The following values are all machine-learning estimates of the named functional's results, rather than calculations or measurements. Some random noise has been added.

In the case of interstitial titanium next to an antimony substitutional on oxygen (Ti_i–Sb_O) in α-SnO (P4/nmm, #129), the binding energy (positive if bound) for neutral pair from neutral constituents from ML-HSE06 hybrid DFT is about 0.37 eV.
The short answer is that the ML-r2SCAN meta-GGA work of adhesion (energy per area to part the interface into relaxed surfaces, leaving the impurity where the energy is lower) for a film of Y(0001) on MgO(001) (rock salt type) with N at a dose of 1.4e15 cm^-2 at the interface (remark: not checked against measurements) is about 0.08 J/m2.
For the complex formed by Hf-site Mg and Hf-site Sr (Mg<sub>Hf</sub>–Sr<sub>Hf</sub>) in ferroelectric orthorhombic HfO<sub>2</sub>, we find the ML-HSE06 hybrid DFT association energy for neutral defects (positive = bound) to be about -0.3 eV.
The table lists the ML-r2SCAN meta-GGA interface segregation energy for C at a site normally held by Si at the buried interface of CoSi (FeSi type)-covered Si(110) (remark: an idealized interface) as -0.1 eV.
Based on ML-HSE06 hybrid DFT, the pairing energy (energy released on pairing) for neutral defects for a Li–Ni defect pair (Liᵢ–Ni_Ge) in diamond-cubic germanium (Fd3̄m, no. 227) is estimated at 1.50 eV.
For Sb on Si's site next to interstitial Cr in diamond cubic Si (Fd-3m), we find the ML-HSE06 hybrid DFT E_bind (energy cost of separating the pair) for neutral defects to be about 0.13 eV.
If you need the binding energy E_b for neutral defects (positive means attraction) for N on Si's site next to interstitial Mn in zinc-blende SiGe (F-43m, an ordered alloy), ML-HSE06 hybrid DFT gives 2.6 eV.
Within the ML-HSE06 hybrid DFT approximation, the trap binding energy (last interstitial only, all species neutral, positive if trapped) for a single N4V defect in Si-I with an interstitial Ru atom attached takes the value 0.3 eV.
In this work, the separation energy per unit area (after relaxation, impurity kept on the side that minimizes the energy) for the Cu(111)-on-NaTaO$_{3}$(010) (orthorhombic perovskite type) interface carrying 6.7e14 atoms/cm² of B (remark: not checked against measurements) at the ML-r2SCAN meta-GGA level is 0.6 J/m2.
